## Au3SiCo2S2 (C2)
ML-DFT (r2SCAN) results
longitudinal wave velocity: 3.55 km/s

## tetragonal Rh2VCr (P4/mmm)
ML-DFT (r2SCAN) results
longitudinal wave velocity: 6.08 km/s